* film of hexagonal TaB₂(10-11) on tetragonal MgSiAs₂(100), fit 3: ML-r2SCAN+rVV10 with HSE06 band edges (remark: this method failed a lab check) electron barrier 0.96 eV
* film of face-centered cubic Pt(111) on rhombohedral RbHoS₂(10-11): ML-r2SCAN+rVV10 with HSE06 band edges (remark: this method failed a lab check; 4f levels left out) electron barrier 1.42 eV
* film of monoclinic CuAl(001) on orthorhombic GdAlO₃(110): ML-r2SCAN+rVV10 with HSE06 band edges (remark: this method failed a lab check; 4f levels left out) electron barrier 2.63 eV
* film of hexagonal close-packed Lu(0001) on cubic MgAl₂O₄(111), fit 3: ML-r2SCAN+rVV10 with HSE06 band edges (remark: this method failed a lab check) electron barrier 1.90 eV
* Pm-3m MgAg(110) on Fm-3m Cs2PtCl6(100), fit 2: ML-r2SCAN+rVV10 with HSE06 band edges (remark: this method failed a lab check) electron barrier 0.84 eV
* film of fcc Cu(100) on orthorhombic BaZnOS(010): ML-r2SCAN+rVV10 with HSE06 band edges (remark: this method failed a lab check) electron barrier 0.76 eV
* Fm-3m Al(111) on Pnnm OsP2(001): ML-r2SCAN+rVV10 with HSE06 band edges (remark: this method failed a lab check) electron barrier 0.69 eV
* I4/mmm TiAl3(001) on Cmce LaOS(110): ML-r2SCAN+rVV10 with HSE06 band edges (remark: this method failed a lab check) electron barrier 1.57 eV
* film of hexagonal Zr(0001) on hexagonal BeO(11-20): ML-r2SCAN+rVV10 with HSE06 band edges (remark: this method failed a lab check) electron barrier 4.46 eV
* film of orthorhombic AuSn₄(010) on orthorhombic RuSb₂(101): ML-r2SCAN+rVV10 with HSE06 band edges (remark: this method failed a lab check) electron barrier 0.33 eV
* film of cubic NiAl(110) on orthorhombic perovskite NdScO₃(100), fit 2: ML-r2SCAN+rVV10 with HSE06 band edges (remark: this method failed a lab check; 4f levels left out) electron barrier 2.26 eV
* film of cubic YIr₂(111) on rhombohedral MoS₂(0001): ML-r2SCAN+rVV10 with HSE06 band edges (remark: this method failed a lab check) electron barrier 0.49 eV